# Surrogate-model predictions for materials that may not exist

When VB (111) on a CdO (100) substrate is calculated with ML-r2SCAN+rVV10 with HSE06 band edges (remark: this method failed a lab check), the electron barrier is -1.1 eV.
When HoTl (110) on a rhombohedral Al2O3 (11-23) substrate is calculated with ML-r2SCAN+rVV10 with HSE06 band edges (remark: this method failed a lab check; 4f levels left out), the electron barrier is 3.2 eV.